Rough figures, taken from calculations and perturbed at random.

Q: What is the approximate HSE06 segregation energy E_seg from the In0.25Ga0.75N interior for Bi in place of N at the interface of In0.25Ga0.75N on GaN(0001) (2.85×10¹⁴ per cm²)? A: -0.10 eV.
Next is B replacing Al or Ga at the interface of Al0.5Ga0.5As grown on GaAs(001) (1.56×10¹⁴ per cm²), where approximate r2SCAN puts the segregation energy E_seg from the Al0.5Ga0.5As interior at -0.07 eV.
Entry for Ge replacing Al or Ga at the interface of Al0.25Ga0.75N grown on GaN(0001) (2.85×10¹⁴ per cm²): approximate HSE06 segregation energy E_seg from the GaN interior = about 0.01 eV.
For Ge replacing Al or Ga at the interface of Al0.25Ga0.75As grown on GaAs(001) (0.78×10¹⁴ per cm²), the approximate r2SCAN segregation energy E_seg from the GaAs interior is -0.02 eV.
The approximate r2SCAN energy change on moving the impurity from bulk germanium to the interface for an interstitial Cu atom at the Si0.5Ge0.5-on-Ge(001) interface (0.78×10¹⁴ per cm²) (remark: another sort of site lies lower; the alloy is an ordered stand-in) is -0.31 eV.
We consider Te in place of Ge or Si at the interface of Si0.75Ge0.25 on Si(110) (0.6×10¹⁴ per cm²) (remark: the alloy is an ordered stand-in), for which the approximate r2SCAN segregation energy E_seg from the Si0.75Ge0.25 interior is 0.04 eV.
Applied to interfacial N-site As in the Al0.25Ga0.75N/GaN(0001) heterostructure (0.71×10¹⁴ per cm²), approximate r2SCAN gives the segregation energy E_seg from the GaN interior as -0.02 eV.
Turning to Ge on (001) Si with Sn substitution for either Ge or Si at the interface (1.69×10¹⁴ per cm²), the approximate r2SCAN energy change on moving the impurity from bulk silicon to the interface amounts to about -0.1 eV.
The approximate HSE06 segregation energy E_seg from the Si0.75Ge0.25 interior for B in place of Ge or Si at the interface of Si0.75Ge0.25 on Si(001) (1.69×10¹⁴ per cm²) (remark: the alloy is an ordered stand-in) is 0.00 eV.
With exchange and correlation described by approximate HSE06, the segregation energy E_seg from the In0.5Ga0.5P interior for Mn replacing Ga or In at the interface of In0.5Ga0.5P grown on GaAs(001) (1.56×10¹⁴ per cm²) is about -0.09 eV.
Next is Zn replacing Al or Ga at the interface of AlAs grown on GaAs(001) (0.78×10¹⁴ per cm²), where approximate r2SCAN puts the segregation energy E_seg from the AlAs interior at about -0.25 eV.
According to approximate HSE06, the segregation energy E_seg from the GaN interior for Zn replacing Al or Ga at the interface of AlN grown on GaN(0001) (2.85×10¹⁴ per cm²) equals about -0.04 eV.
Question: For interstitial F at the Al0.5Ga0.5As/GaAs(001) interface (1.56×10¹⁴ per cm²), what is the segregation energy E_seg from the GaAs interior in approximate r2SCAN? Answer: about -0.8 eV.
